In0.75Al0.25P0.9375Sb0.0625/Ga0.75Al0.25As, coherently strained to (001)-oriented GaAs by ML-HSE06+SOC (remark: this method failed a lab check) → CBM of the second layer relative to the first layer 0.05 eV